Estimated by a model fitted to DFT

Task: estimate the ML-predicted r²SCAN+rVV10 result for a Ni2Si(100) (Pnma)/Th(100) (Fm-3m) junction.
Answer: interfacial work of separation 3.93 J/m²

Task: estimate the ML-predicted r²SCAN+rVV10 result for P-3m1 MgBr2(0001) on Fm-3m Li2O(111).
Answer: interfacial work of separation 0.21 J/m²

Q: What does ML-predicted r²SCAN+rVV10 give for a Sc2S3(001) (Fddd)/CsS(101) (Immm) junction?
A: The interfacial work of separation is 0.87 J/m².

Task: estimate the ML-predicted r²SCAN+rVV10 result for B-terminated TiB2(0001) with an Al3Sc(111) overlayer (remark: this method has passed no lab check, and failed one on pairs that react).
Answer: interfacial work of separation 3.86 J/m²